Estimated by a model fitted to DFT

According to ML-HSE, Mn on Ga's site next to Mn on Ga's site in wurtzite GaN [P63mc] has an association energy (energy released on pairing) for Mn(Ga)′ + Mn(Ga)^× ⇌ (Mn(Ga)-Mn(Ga))′ of 0.46 eV. According to estimated HSE, the complex formed by As on the C site and Lu on the Si site in 4H-carborundum [P63mc] has an association energy (energy released on pairing) for As(C)^• + Lu(Si)^× ⇌ (As(C)-Lu(Si))^• of 0.29 eV. According to estimated HSE, Re on Hf's site next to Ti on Hf's site in monoclinic HfO2 [P21/c] has an association energy (energy released on pairing) for neutral defects of 0.26 eV. At the estimated HSE level, the complex formed by Ca on the Al site and Sn on the Al site in alpha-aluminum(III) oxide [R-3c] shows an association energy (energy released on pairing) for Ca(Al)^• + Sn(Al)^• ⇌ (Ca(Al)-Sn(Al))^•• of -0.04 eV.